Surrogate-model predictions

- m-hafnium oxide, Nb replacing Hf next to W replacing Hf: surrogate DFT-HSE06 pairing energy ((Nb_Hf-W_Hf)′ formed from Nb_Hf′ + W_Hf×, energy released on pairing) 0.08 eV